Output of a DFT surrogate for materials that may not exist

AlBi8Ca2 (P4/mmm, no. 123) | ML-r²SCAN | Debye temperature 108 K
Ti4BN3 (Cmcm) | ML-r²SCAN | interband ε2 (5 eV) 8.3
amorphous B97N3 at 2.368 g/cm³ | ML-r2SCAN+rVV10 (remark: a learned potential made the glass) | mean bond length 1.77 Å
In4NbO13Ru2Tc (P2_1, no. 4) | ML-r²SCAN | Poisson ratio 0.32
Ge2O7ScY (C2, no. 5) | ML-r²SCAN | largest longitudinal g 128 mV m/N
Ba2BiCa2SSb (I4mm, no. 107) | ML-r2SCAN and r2SCAN+rVV10 | highest polar longitudinal frequency 356 cm-1
Sc2IrGe (P21/m) | ML-r²SCAN | transverse sound speed 2.4 km/s
B2MgN3NaZn (P-1, no. 2) | ML-r²SCAN | ionic permittivity 4.5
FeMn5Pd3PtSn7 (P1, no. 1) | ML-r²SCAN | volume 19 Å³ per atom
F6Mn4O (P-1, no. 2) | ML-r2SCAN+U | volume 12 Å³ per atom
ZrV12Sn4Pd7Pt3 (P-6m2) | ML-r²SCAN | states at the Fermi level 0.64 per eV per atom
CaCrPt2Ti (I-4m2, no. 119) | ML-r²SCAN | reflectance (dip in reflectance) 41 %
Ag5CaSc4 (P4/mmm, no. 123) | ML-r²SCAN | interband ε2 (3 eV) 7.0
H-phase Ti2AlN (0001)/cubic BaF2 (111) interface | ML-r2SCAN+rVV10 with HSE06 band edges (remark: this method failed a lab check) | hole barrier 7.1 eV
Ba2Na3S6Y (C2/c, no. 15) | ML-r²SCAN | strongest infrared line's intensity 672 km/mol
LiMn3O8Sr2 (C2/m, no. 12) | ML-r2SCAN+U | electron density of states mass 2.5 m_e
Ba2InLiTe3 (P3m1, no. 156) | ML-r2SCAN+rVV10 | volume 37 Å³ per atom
F6Fr3Ga (R-3c, no. 167) | ML-r2SCAN shifted to the HSE06 gap | birefringence at 589 nm 0.003
F6MgRb2Zn (P4/mmm, no. 123) | ML-r²SCAN | electronic polarisability 9 Å³ per formula unit
Al2La10Rh6Y5Zn (P321, no. 150) | ML-r²SCAN | states at the Fermi level 0.9 per eV per atom
Ca2N3Ru (P6_3/mmc, no. 194) | ML-r²SCAN | Debye temperature 452 K
La2VSb4 (P-4m2) | ML-r2SCAN+rVV10 | Young's modulus 85 GPa
Ca2Cu2P8S3Se21 (C2/c, no. 15) | ML-r²SCAN | cohesive energy 3.2 eV/atom
Fe6TaV5 (Immm, no. 71) | ML-r²SCAN | spin polarisation of current 28 %